All values below are estimates from a machine-learned model of what the named method would give, not calculations or measurements. Some random noise has been added.

For the binding energy (positive if they attract) (between neutral defects) for Co on a lattice site complexed with a N interstitial defect in α-Ge, the surrogate hybrid DFT (HSE06) value is about 1.55 eV.
With surrogate hybrid DFT (HSE06), the E<sub>b</sub> for neutral pair from neutral constituents (energy cost of separating the pair) for a cobalt–carbon defect pair (Co<sub>i</sub>–C<sub>i</sub>) in zinc-blende SiGe (ordered alloy) is 1.3 eV.
For the complex formed when the Cl interstitial joins a vacant site bordered by three In in substitutional positions in germanium, we find the surrogate hybrid DFT (HSE06) incremental binding energy (separate cluster and interstitial minus the combined complex, all neutral) to be 3.5 eV.
System: the complex formed by an interstitial Ni atom and S on a lattice site in diamond-cubic germanium; functional: surrogate hybrid DFT (HSE06); binding energy (positive if they attract) (between neutral defects): 0.7 eV.
System: a dopant-vacancy complex of composition In3SbV in Si (remark: all defects neutral); functional: surrogate hybrid DFT (HSE06); cumulative binding energy: 6.4 eV.
With surrogate hybrid DFT (HSE06), the binding energy (positive if they attract) (between neutral defects) for the aluminum-selenium pair (Al(Ge)–Se(Ge)) in diamond-cubic germanium (Fd-3m) is 1.7 eV.
